# ML estimates for known or invented materials

| Formula | Space group | Theory | Remark | Result |
|---|---|---|---|---|
| amorphous SiAlScOxNy (Si:Al:Sc = 74:20:6, O:N = 87:13) | - | ML-r2SCAN meta-GGA | a learned potential made the glass | estimated gap with tail states 3.68 eV |
| rhombohedral C2CdCs2O6 | R-3m | ML-r2SCAN meta-GGA | - | hole mass 3.03 m_e |